# A fitted model's guesses for materials that may not exist (not first-principles results)

TiMnReWO₈ (space group C2, no. 5)
functional: ML-HSE06
high-frequency dielectric constant: 6.88

C₈H₁₂P₆Se₄ (space group P2₁/c, no. 14)
functional: ML-r2SCAN+rVV10
effective mass of a hole (m*h): 3.20 m₀

Fe₃₅Nb₂₂Ga₁₉Si₂₄ amorphous alloy
functional: ML-r²SCAN
remark: a learned potential made the glass; the modulus is about 15% above a fully relaxed glass's
Young's modulus of elasticity: 148 GPa

V₄InBiC₂ (space group P6̄m2, no. 187)
functional: ML-r²SCAN
plasma energy ħω_p: 3.38 eV